Estimates, from a fitted model

# ML-estimated energy gap [electron volts]; ML-estimated formation energy [eV atom⁻¹]; ML-estimated thermal conductivity κ [W/(m K)]
Cd2InGe2P5 1.63 -0.22 5.6
BAs0.9703N0.0297 1.63 -0.13 340
F0.1Ag0.9I 2.39 -0.39 0.181
Sr3Ga1.64Au2.36O9 2.51 -1.91 2.33
zinc manganese telluride (Zn0.81Mn0.19Te) 2.27 -0.57 3.83
La2Ge4Bi2Te6S5 0.78 -0.74 0.51
rubidium samarium telluride (RbSmTe2) 2.21 -1.60 1.48
RbSc(SO3)2 5.47 -2.22 1.96
Li2NbSi3S8 1.76 -1.05 1.60
BaMnSeF 2.12 -2.40 3.13
BaAg2SnTe4 0.88 -0.64 0.480
Ce3Ag0.81SnS6.86Zn0.14 1.94 -1.74 0.94
GaAg2Se2O 1.37 -0.62 0.374
SiNiN2 2.23 -0.65 25.4
Hg4As2Br3 1.63 -0.37 0.477
BaIn4Se3S4 2.24 -1.02 0.81
Ba0.29Ca0.71NiO2 [P4/mmm] 2.21 -2.17 3.95
Mn0.06Cd0.94GeAs2 0.65 -0.11 4.12
Sr3Bi1.06N0.97S0.004O0.046 0.87 -1.08 1.47
ordered Sr0.5Ca0.5O 6.12 -3.18 8.2
aluminum gallium nitride (Al0.92Ga0.08N) 5.76 -1.57 31.8
ErCuO2 3.55 -2.67 5.9
ZrAg2S3 1.53 -0.94 0.500
Ba3Y2(AsS4)4 [Pbcn, no. 60] 2.48 -1.17 0.97